formula	space group	system	theory	remark	result
NiZrF6	R-3	neutral Ni vacancy, Ni-rich	ML-r2SCAN+U	-	formation energy 7.87 eV
CaLa2Al3O9	P-3c1	-	ML-HSE06	-	estimated E_gap 0.00 eV
double-layer SiSe2	-	-	ML-r2SCAN+rVV10	this method failed a lab check	work of separation 0.248 J/m²
Ni2O14Se3W2	C2/c	-	ML-r2SCAN+U and PBEsol+U	-	ε(0) 11.1
Ba5Ga2	C2/c	-	ML-r²SCAN	-	shear modulus G 7.7 GPa
Al3MgZr12	Im-3m	-	ML-r²SCAN	-	plasma frequency 2.89 eV
GeMg2N4Sn	Pmn2_1	Ni on the N site (NiN)	ML-r2SCAN with HSE06 band edges	further charges may be stable	transition level ε(0/-1) measured from the VBM 2.53 eV
Na3PS3	P2_13	(201) surface, from the bulk band edges	ML-HSE06	-	valence band maximum below the vacuum level 5.38 eV